{"formula": "Pb(111) on MoB2(10−14) (rhombohedral MoB2 structure)", "xc": "ML-r2SCAN+rVV10", "remark": "this method failed a lab check", "work of separation [J/m²]": 1.63}